Estimates, from a fitted model

For each compound: ML-estimated band gap [electronvolts]; ML-estimated formation enthalpy [eV/atom]; ML-estimated bulk modulus B [GPa]
Sc2Cd0.75Zn0.25O4: 4.75, -3.22, 172
Ba0.61Sr0.39Si2: 1.22, -0.46, 41.6
AgF0.98Br0.02: 2.79, -1.08, 69
Rb2MgF4: 10.08, -3.40, 44.7
Cs2SnBr2.35Cl3.65: 3.83, -1.68, 10.5
As2Ag2S6: 2.04, -0.13, 21.1
Sr2As2O7: 4.81, -2.39, 73
Ag2SbI5: 2.03, -0.31, 15.9